Estimates for ideal, clean interfaces

Formula; Functional; Remark; Interfacial work of separation [J/m²]
Sb2S3(100) (Pnma)/CrSBr(001) (Pmmn) junction; estimated r2SCAN+rVV10; -; 0.17
Hf(10-10) (P63/mmc)/Ni3Si(100) (Pm-3m) junction; estimated r2SCAN+rVV10; -; 5.1
CdCl2(0001) (R-3m)/CaMg2As2(0001) (P-3m1) junction; estimated r2SCAN+rVV10; -; 0.26
Ni(111) in contact with anti-rutile-type Ti2N(110); estimated r2SCAN+rVV10; this method has passed no lab check, and failed one on pairs that react; 3.87
BeO(0001)A (P63mc)/BaAl2O4(0001) (P6322) junction; estimated r2SCAN+rVV10; -; 3.27
Mo(110) (Im-3m)/ZrPtGe(100) (Pnma) junction; estimated r2SCAN+rVV10; -; 4.02
TaGe2(10-11) (P6222)/K2Se(111) (Fm-3m) junction; estimated r2SCAN+rVV10; this method failed a lab check: work of separation; 0.5
BiOI(001) (P4/nmm)/ZnAl2O4(100) (Fd-3m) junction; estimated r2SCAN+rVV10; -; 0.46
SnO2(100) (P42/mnm)/Li3Sb(110) (Fm-3m) junction; estimated r2SCAN+rVV10; -; 1.93
HfRu(110) (Pm-3m)/CuS2(110) (Pa-3) junction; estimated r2SCAN+rVV10; -; 3.61
TiGe2(111) (Fddd)/TmAu(100) (Pm-3m) junction; estimated r2SCAN+rVV10; -; 2.78
VIr3(100) (Pm-3m)/Bi2Al4O9(010) (Pbam) junction; estimated r2SCAN+rVV10; this method failed a lab check: work of separation; 1.13
TiRe(100) (Pm-3m)/Gd2BiO2(103) (I4/mmm) junction; estimated r2SCAN+rVV10; -; 2.67
NaI(110) (Fm-3m)/MgSb2O6(001) (P42/mnm) junction; estimated r2SCAN+rVV10; -; 0.6
Si2N2O(010) (Cmc21)/SiO2(101) (I-42d) junction; estimated r2SCAN+rVV10; -; 3.39
ScPt(111) (Pm-3m)/GaAs(111)B (F-43m) junction; estimated r2SCAN+rVV10; this method failed a lab check: work of separation; 2.24
Ta5Si3(110) (I4/mcm)/CuTe(001) (Pmmn) junction; estimated r2SCAN+rVV10; -; 1.81
P-6m2 TaN(11-20) on P41212 TeO2(101); estimated r2SCAN+rVV10; this method failed a lab check: work of separation; 3.38
MnTiO3(10-14) (R-3)/Lu2WO6(101) (P2/c) junction; estimated r2SCAN+rVV10; -; 1.87
Ir(111) in contact with orthorhombic perovskite-type NaTaO3(010); estimated r2SCAN+rVV10; this method failed a lab check: a work of adhesion's change between two substrates; 0.81
Nb3Si(100) (P42/n)/Na(110) (Im-3m) junction; estimated r2SCAN+rVV10; -; 1.17
RbAu(110) (Pm-3m)/SnO2(100) (P42/mnm) junction; estimated r2SCAN+rVV10; -; 0.82
YSb(100) (Fm-3m)/BaS(100) (Fm-3m) junction; estimated r2SCAN+rVV10; this method failed a lab check: work of separation; 1.04
Bi(0001) (R-3m)/Si3N4(0001) (P63/m) junction; estimated r2SCAN+rVV10; this method failed a lab check: work of separation; 1.02
Ti6O(10-10) (P-31c)/Ti2GaN(0001) (P63/mmc) junction; estimated r2SCAN+rVV10; -; 3.96
P4/mmm NbIr(101) on Fm-3m TbN(100); estimated r2SCAN+rVV10; this method failed a lab check: work of separation; 2.71
ScNi2(111) (Fd-3m)/BaNbO3(100) (Pm-3m) junction; estimated r2SCAN+rVV10; -; 2.94
Cmcm BaZnOS(010) on Fdd2 Ba3P4(110); estimated r2SCAN+rVV10; -; 0.57
AgYTe2(001) (P-421m)/Cu2ZnGeS4(001) (I-42m) junction; estimated r2SCAN+rVV10; -; 0.65
I4/mmm Mn2Au(001) on I4/mmm BaO2(001); estimated r2SCAN+rVV10; this method failed a lab check: work of separation; 3.45
K(110) in contact with TiSi2(111) (C54 type); estimated r2SCAN+rVV10; this method has passed no lab check, and failed one on pairs that react; 1.02
LiPd(10-11) (P-6m2)/Mo5Si3(100) (I4/mcm) junction; estimated r2SCAN+rVV10; -; 2.92